# ML estimates for possibly hypothetical materials

[ML-r²SCAN+rVV10] R-3m LiPb(11-20) on Cc Cu2SiSe3(010) (remark: this method failed a lab check): work of separation = 0.83 J/m²
[ML-r²SCAN+rVV10] PtSe₂ (0001)/MgB₇ (001) (remark: this method failed a lab check): work of separation = 1.21 J/m²
[ML-r²SCAN+rVV10] SrNb₄O₆ (001)/MgO (100) (remark: this method failed a lab check): work of separation = 1.70 J/m²
[ML-r²SCAN+rVV10] I-42d AgGaS2(101) on Pm-3m TiRe(110) (remark: this method failed a lab check): work of separation = 2.62 J/m²
[ML-r²SCAN+rVV10] SiGe (110)/cubic C (110) (remark: this method failed a lab check): work of separation = 3.86 J/m²
[ML-r²SCAN+rVV10] Pnma SrHfO3(001) on Fm-3m Mg2Si(111) (remark: this method failed a lab check): work of separation = 1.13 J/m²
[ML-r²SCAN+rVV10] CoSn (101̄0)/AgInS₂ (110) (remark: this method failed a lab check): work of separation = 1.60 J/m²
[ML-r²SCAN+rVV10] CuGaS₂ (110)/ScAlN₂ (110) [wurtzite (10-10)], lattice match 3 (remark: this method failed a lab check): work of separation = 1.35 J/m²
[ML-r²SCAN+rVV10] VP (101̄0)/Mo₅Si₃ (101), lattice match 4 (remark: this method failed a lab check): work of separation = 3.43 J/m²
[ML-r²SCAN+rVV10] Dy (0001)/YInO₃ (101̄0) (remark: this method failed a lab check): work of separation = 3.50 J/m²
[ML-r²SCAN+rVV10] I41/amd Sn(100) on P-3m1 SiTe2(10-10), fit 4 (remark: this method failed a lab check): work of separation = 0.64 J/m²
[ML-r²SCAN+rVV10] CuAl₂ (211)/Bi₂Ru₂O₇ (100) (remark: this method failed a lab check): work of separation = 3.34 J/m²